Estimates, from a fitted model

For each compound: ML-estimated band-gap energy [eV]; ML-estimated bulk modulus [GPa]; ML-estimated formation energy [eV/atom]; ML-estimated Debye temperature Θ_D [K]
LiSr$_{2}$AlGe$_{0.2}$C$_{3.8}$N$_{8}$: 4.32 68 -0.72 417
SnNaSbS$_{4}$: 1.95 24 -0.65 207
CuScSe3Sr: 1.71 55 -1.65 251
Mo$_{0.2}$W$_{0.8}$S$_{2}$: 2.08 57 -0.91 272
PdSe$_{0.4}$S$_{0.6}$: 0.75 110 -0.35 250
AlGd$_{4}$AsS$_{9}$: 2.44 65 -1.80 282
RbZnFe$_{3}$O$_{6}$: 2.04 100 -1.75 392
Ag$_{2}$As$_{3}$SbO$_{8}$ (space group P2$_{1}$/c): 2.90 34 -1.17 226
Sr$_{3}$GeSb$_{2}$S$_{8}$: 1.90 37 -1.24 245
Cd$_{7}$Na$_{4}$Te$_{9}$: 1.88 26 -0.65 144
MgCaGeSe$_{4}$: 2.21 40 -1.20 245
B$_{0.1}$Si$_{0.9}$ (space group R$\bar{3}$m): 0.91 100 0.01 600
Fe$_{1.9}$Mn$_{0.1}$P$_{2}$S$_{6}$: 1.67 33 -0.50 260
AgLuS$_{2}$: 2.56 66 -1.49 213
PdBiSeBr$_{2}$ (space group Cmcm): 0.95 33 -0.53 147
Rb$_{0.9}$Cs$_{0.1}$B$_{3}$O$_{5}$: 6.87 35 -2.66 388